Calculated results with some random noise added

{"formula": "hexagonal La2O3", "sg": "P-3m1", "case": "diffusion of lanthanum-site gallium via lanthanum vacancies, q = -3", "xc": "approximate HSE06", "Em in the (0 0 1) plane [eV]": 1.52}
{"formula": "wurtzite OZn", "sg": "P63mc", "case": "diffusion of interstitial germanium, q = +2", "xc": "approximate HSE06", "remark": "In r2SCAN a form with the displaced host atom further from the guest, or the host further rearranged, lies up to 0.3 eV below the lowest compact form", "Em in the (0 0 1) plane [eV]": 0.68}
{"formula": "SiC", "sg": "P63mc", "case": "Mo migration by the interstitial mechanism, 4H, charge 0", "xc": "approximate r2SCAN", "remark": "The lowest form's or the saddle's largest moves, in the smaller cell and then in HSE06, add up to over 0.8 Å, so HSE06's value is less sure; If the spin changes on the way, to 2 unpaired electrons, the barrier in r2SCAN could be as low as 3.34 eV", "Em in the (0 0 1) plane [eV]": 3.6}